At the ML-DFT-r2SCAN level, Cs5Mo4IrO16 in P-1 shows a bulk modulus B$_0$ of 23.6 GPa. According to ML-DFT-r2SCAN, the (100) surface of Ca2ZnPd2 in P4/mbm has a workfunction of 3.05 eV. According to ML-DFT-HSE06, a (100) slab of Ba$_2$Ga$_2$Se$_5$ in #15 (from the bulk band edges) has a valence band maximum below the vacuum level of 5.24 eV. At the ML-r2SCAN+rVV10 level, Sr$_2$(O$_2$)F$_2$ in #11 shows a shear modulus μ of 34.0 GPa. At the ML-r2SCAN+U level, Ba4LaTi3Sc12 in R-3m shows a ΔH$_f$ of 0.12 eV per atom. At the ML-DFT-r2SCAN level, the (001) surface of CaY3O2N2 in I4/mmm shows a workfunction of 2.30 eV. At the ML-r2SCAN+rVV10 level, the cubic Ho$_2$O$_3$ (110)/rhombohedral LaAlO$_3$ (10$\bar{1}$4) interface (remark: this method failed a lab check) shows a work of separation of 1.75 J m-2. At the ML-r2SCAN+rVV10 level, a (310) slab of K$_2$Mg$_3$Sn$_6$Sb$_8$ in #8 shows a valence band maximum below the vacuum level of 4.22 eV.